single-layer h-BN/NiAl (110) / ML-r2SCAN+rVV10 / energy per unit area to separate the interface into unrelaxed slabs: 0.3 J/m²
ZnMoN₂ (R3m) / ML-hybrid DFT (HSE06) / optical permittivity ε_opt: 12
Be₂OSe (Cmc2₁) / ML-r2SCAN+rVV10 / hole effective mass m_h*: 0.7 m_e
BaPrGaO₄ (P2₁2₁2₁) / ML-DFT (r2SCAN) / optical permittivity ε_opt: 4.0
MnCu2Te2S2 (I-43m) / ML-DFT (r2SCAN) / compression modulus: 34 GPa
amorphous Si₀.₇₄Mg₀.₂₆O₁.₂₂₃N₀.₃₄₅ / ML-r2SCAN+rVV10 (remark: a learned potential made the glass) / density ρ: 2.7 g/cc
Li3Pa4AgPb5S17 (Imma) / ML-r2SCAN+rVV10 / m_e*: 9 m_e
Y₄O₃S (01-18) surface (R-3m) / ML-DFT (r2SCAN) / specific surface energy: 0.9 J/m²
amorphous Si₀.₆₄Ta₀.₂₇Ti₀.₀₉O₁.₄₇₄N₀.₄₄ / an ML model of a learned potential / density ρ: 4.0 g/cc
Al0.9375Ga0.0625As0.75P0.25/Si0.4375Ge0.5625 on Si0.03125Ge0.96875(110) / ML-HSE06 + SOC (remark: this method failed a lab check) / barrier height for electrons going from Al₀.₉₃₇₅Ga₀.₀₆₂₅As₀.₇₅P₀.₂₅ to Si₀.₄₃₇₅Ge₀.₅₆₂₅: -0.1 eV
WIr3 on GaAs(001) / ML-r2SCAN with HSE06 band edges (remark: this method failed a lab check) / Schottky barrier to the conduction band: 0.6 eV
CsZnP₃O₉ (R3) / ML-DFT (r2SCAN) / formation energy from the elements: -2.3 eV/atom
Sc6TeO12 (R-3), (11-23) surface / ML-DFT (r2SCAN) / IP: 6.7 eV
film of TiN (001) on MoSi₂ (001) (molybdenum disilicide type) / ML-r2SCAN+rVV10 (remark: this method failed a lab check) / interfacial work of separation: 1.9 J/m²
Rb2CdSnCl6 (R-3) / ML-r2SCAN+rVV10 / formation energy from the elements: -1.7 eV/atom
Be₂Si₂AsP₃ (C2), substitutional Li on the Be site (Li_Be) / ML-hybrid DFT (HSE06) (remark: further charges may be stable) / E(0/-) - E_VBM: 0.1 eV